Machine-learning estimates, not calculations

At the ML-estimated DFT-HSE06 level, the (C$_{\mathrm{Al}}$ + Sc$_{\mathrm{Al}}$) complex in wurtzite aluminium nitride shows a pair binding energy (positive = bound) for (C$_{\mathrm{Al}}$–Sc$_{\mathrm{Al}}$)[+] from C$_{\mathrm{Al}}$[+] + Sc$_{\mathrm{Al}}$[0] of 0.29 eV.

At the ML-estimated DFT-r2SCAN level, Ta$_{\mathrm{i}}$ migration in tetragonal zirconium oxide (2+ charge state) shows a migration barrier of 2.09 eV.

At the ML-DFT-r2SCAN level, Ti migration by the interstitial mechanism in HfO2 [Pca21] (polar orthorhombic, charge 0) shows a migration barrier of 2.01 eV.

According to estimated DFT-HSE06, Ag on Cd's site next to As on Cd's site in zinc-blende CdTe [F-43m] has a pair binding energy (positive = bound) for neutral defects of 1.4 eV.

At the ML-estimated DFT-HSE06 level, the (La$_{\mathrm{Zn}}$ + Sr$_{\mathrm{Ga}}$) complex in indium gallium zinc oxide [P2/m] (ordered alloy phase) shows a pair binding energy (positive = bound) for (La$_{\mathrm{Zn}}$–Sr$_{\mathrm{Ga}}$)[0] from La$_{\mathrm{Zn}}$[+] + Sr$_{\mathrm{Ga}}$[-] of 0.4 eV.

At the ML-predicted DFT-HSE06 level, the (Cu$_{\mathrm{Al}}$ + V$_{\mathrm{Al}}$) complex in α-aluminium oxide shows a pair binding energy (positive = bound) for (Cu$_{\mathrm{Al}}$–V$_{\mathrm{Al}}$)[4-] from Cu$_{\mathrm{Al}}$[-] + V$_{\mathrm{Al}}$[3-] of -0.69 eV.

According to surrogate DFT-HSE06, the (Mo$_{\mathrm{Ga}}$ + Ga$_{\mathrm{i}}$) complex in beta-gallia has a pair binding energy (positive = bound) for (Mo$_{\mathrm{Ga}}$–Ga$_{\mathrm{i}}$)[3+] from Mo$_{\mathrm{Ga}}$[0] + Ga$_{\mathrm{i}}$[3+] of 0.61 eV.

According to estimated DFT-HSE06, the (As$_{\mathrm{La}}$ + N$_{\mathrm{O}}$) complex in rhombohedral lanthanum aluminum oxide [R-3c] has a pair binding energy (positive = bound) for neutral defects of 1.42 eV.

At the surrogate DFT-HSE06 level, Se migration by the interstitial mechanism in ZnO [P63mc] (wurtzite, charge 0) shows a migration barrier of 0.87 eV.

At the surrogate DFT-HSE06 level, the (Cd$_{\mathrm{Mg}}$ + Ti$_{\mathrm{Mg}}$) complex in magnesia [Fm-3m] (remark: shallow levels aren't counted) shows a (0/-) defect level above the top of the valence band of 6.29 eV.

At the surrogate DFT-HSE06 level, F on N's site next to S on N's site in wurtzite GaN [P63mc] shows a pair binding energy (positive = bound) for neutral defects of 0.69 eV.

According to estimated DFT-HSE06, a vacancy of O next to interstitial K in α-quartz SiO2 [P3221] has a pair binding energy (positive = bound) for (V$_{\mathrm{O}}$–K$_{\mathrm{i}}$)[-] from V$_{\mathrm{O}}$[0] + K$_{\mathrm{i}}$[-] of 0.87 eV.

At the surrogate DFT-HSE06 level, the (Cd$_{\mathrm{Zn}}$ + F$_{\mathrm{Te}}$) complex in zinc telluride [F-43m] (remark: shallow levels aren't counted) shows a (+/-) defect level above the top of the valence band of 1.52 eV.

At the surrogate DFT-HSE06 level, the (S$_{\mathrm{O}}$ + Zr$_{\mathrm{In}}$) complex in bixbyite indium sesquioxide (remark: shallow levels aren't counted) shows a (3+/+) defect level above the top of the valence band of 1.26 eV.

According to ML-DFT-HSE06, the (Nb$_{\mathrm{B}}$ + Y$_{\mathrm{B}}$) complex in hexagonal boron nitride has a pair binding energy (positive = bound) for Fermi energy at the valence band edge of 0.11 eV.

According to ML-estimated DFT-HSE06, the (N$_{\mathrm{Si}}$ + H$_{\mathrm{i}}$) complex in zinc-blende Si$_{0.5}$Ge$_{0.5}$ [F-43m] (ordered alloy phase) has a pair binding energy (positive = bound) for Fermi energy at the valence band edge of 0.87 eV.

At the ML-predicted DFT-r2SCAN level, Co migration by the interstitial mechanism in GaAs [F-43m] (zinc-blende, charge +2) shows a migration barrier of 0.5 eV.

According to ML-estimated DFT-HSE06, the (Nb$_{\mathrm{Y}}$ + V$_{\mathrm{O}}$) complex in cubic yttrium(III) oxide [Ia-3] has a pair binding energy (positive = bound) for (Nb$_{\mathrm{Y}}$–V$_{\mathrm{O}}$)[2-] from Nb$_{\mathrm{Y}}$[0] + V$_{\mathrm{O}}$[-] + e⁻ of 0.81 eV.

According to ML-predicted DFT-r2SCAN, diffusion of P-site Br via P vacancies in zinc-blende gallium(III) phosphide (1- charge state) has a migration barrier of 2.89 eV.

At the ML-DFT-HSE06 level, Be on W's site next to O on S's site in 2H-WS2 [P63/mmc] shows a pair binding energy (positive = bound) for (Be$_{\mathrm{W}}$–O$_{\mathrm{S}}$)[-] from Be$_{\mathrm{W}}$[-] + O$_{\mathrm{S}}$[0] of 0.32 eV.

At the ML-predicted DFT-HSE06 level, the (V$_{\mathrm{In}}$ + Cr$_{\mathrm{i}}$) complex in zinc-blende indium(III) phosphide shows a pair binding energy (positive = bound) for neutral defects of 2.79 eV.

At the surrogate DFT-HSE06 level, the (P$_{\mathrm{Se}}$ + Zn$_{\mathrm{W}}$) complex in 2H-tungsten(IV) selenide (remark: shallow levels aren't counted) shows a (2-/3-) defect level above the top of the valence band of 1.31 eV.

At the ML-predicted DFT-HSE06 level, Cl on O's site next to P on Si's site in HfSiO4 [I41/amd] (remark: shallow levels aren't counted) shows a (2+/0) defect level above the top of the valence band of 4.81 eV.

According to ML-DFT-HSE06, the (B$_{\mathrm{Zr}}$ + O$_{\mathrm{i}}$) complex in ordered Hf$_{0.5}$Zr$_{0.5}$O$_{2}$ [Pc] (ordered alloy phase) (remark: shallow levels aren't counted) has a (3-/5-) defect level above the top of the valence band of 5.53 eV.

At the ML-predicted DFT-HSE06 level, the (S$_{\mathrm{Se}}$ + K$_{\mathrm{i}}$) complex in zinc-blende ZnSe shows a pair binding energy (positive = bound) for neutral defects of 0.07 eV.

At the ML-predicted DFT-HSE06 level, the (Be$_{\mathrm{C}}$ + O$_{\mathrm{C}}$) complex in 4H-carborundum shows a pair binding energy (positive = bound) for (Be$_{\mathrm{C}}$–O$_{\mathrm{C}}$)[2+] from Be$_{\mathrm{C}}$[0] + O$_{\mathrm{C}}$[2+] of 0.83 eV.

At the ML-DFT-HSE06 level, the (Ag$_{\mathrm{Zn}}$ + Be$_{\mathrm{i}}$) complex in zinc-blende ZnS [F-43m] (remark: shallow levels aren't counted) shows a (+/-) defect level above the top of the valence band of 3 eV.

According to ML-DFT-HSE06, Ag on Si's site next to S on Si's site in diamond cubic Si [Fd-3m] has a pair binding energy (positive = bound) for neutral defects of 2.43 eV.

According to ML-predicted DFT-HSE06, the (La$_{\mathrm{Si}}$ + Ti$_{\mathrm{Si}}$) complex in beta-trisilicon tetranitride [P6$_{3}$/m] has a pair binding energy (positive = bound) for (La$_{\mathrm{Si}}$–Ti$_{\mathrm{Si}}$)[-] from La$_{\mathrm{Si}}$[-] + Ti$_{\mathrm{Si}}$[0] of 0.26 eV.

According to ML-DFT-HSE06, the (B$_{\mathrm{Ge}}$ + Sb$_{\mathrm{Ge}}$) complex in rutile germanium oxide [P4$_{2}$/mnm] has a pair binding energy (positive = bound) for (B$_{\mathrm{Ge}}$–Sb$_{\mathrm{Ge}}$)[0] from B$_{\mathrm{Ge}}$[-] + Sb$_{\mathrm{Ge}}$[+] of 0.63 eV.

According to ML-estimated DFT-HSE06, Fe$_{\mathrm{i}}$ migration in rutile titania (2+ charge state) has a migration barrier of 1.09 eV.

At the estimated DFT-HSE06 level, C on Si's site next to Ga on Si's site in ZrSiO4 [I41/amd] shows a pair binding energy (positive = bound) for (C$_{\mathrm{Si}}$–Ga$_{\mathrm{Si}}$)[0] from C$_{\mathrm{Si}}$[+] + Ga$_{\mathrm{Si}}$[-] of 0.69 eV.